Machine-learning estimates for possibly hypothetical materials (not first-principles results):

compound	symmetry	functional	site magnetic moment (max.) [μ_B]
Ti6AlIn2Fe12	Cmm2	ML-r²SCAN	2.7